ML-r²SCAN+rVV10 predicts that orthorhombic Ag₃Sn (001) on top of monoclinic Ga₂O₃ (100) (remark: this method failed a lab check) has a work of separation of 0.6 J/m^2.

ML-r2SCAN gives AcNi₂P [No. 62] an estimated band gap of 0.0 eV.

ML-HSE06 gives Nb₁₀Zn₆Ni₅S₂₄O₁₂ [No. 38] a high-frequency dielectric constant ε_∞ of 6.9.

ML-r²SCAN+rVV10 gives monolayer SnSe2 on Al(111) an unrelaxed W_sep of 4.9 J/m^2.

ML-r²SCAN+rVV10 on a learned potential's paths predicts that S migration by the vacancy mechanism in LaSbS3 [P21/c] (charge: -2, path: the easiest) has an E_m of 0.7 eV.

ML-r²SCAN+rVV10 gives tetragonal CuAlS₂ (101) on top of monoclinic Sr₂B₂O₅ (001) (remark: this method failed a lab check) a work of separation of 1.2 J/m^2.

ML-r2SCAN gives Ti₂IrGa [No. 65] a K_0 of 172 GPa.

ML-r2SCAN gives crystalline Ti₃Cd on a-ZrO₂, interfacial oxygen 7 nm⁻² (remark: a learned potential made the glass) a rigid work of separation of 3.6 J/m^2.

ML-r²SCAN+rVV10 predicts that amorphous As35In30S35 (remark: a learned potential made the glass) has a modulus of elasticity of 39 GPa.

ML-r2SCAN gives amorphous Mg49Y27Si14La10 oxide (remark: a learned potential made the glass) an estimated electronic gap counting tail states of 4.0 eV.

ML-HSE06 gives K2RbAl3GaF13 [C2/c] an estimated band gap of 6.3 eV.

ML-r²SCAN with HSE06 band edges gives interstitial hydrogen in K₂UO₄ [No. 139] (remark: further charges may be stable) a donor level (1+/0) above E_v of 2.5 eV.